Neural-network predictions for possibly hypothetical materials

At the ML-DFT (r2SCAN) level, W3La2Hf (R3m, No. 160) shows a ΔEf of 0.21 eV per atom.

According to ML-DFT (r2SCAN), AlMnWC (P-3m1, No. 164) has a ΔEf of -0.13 eV per atom.

According to ML-DFT (r2SCAN), Be3WMo2N6 (Cm) has a ΔEf of -0.88 eV per atom.

At the ML-r2SCAN+rVV10 level, Mg5CaGe2 (Amm2, No. 38) shows a ΔEf of -0.27 eV per atom.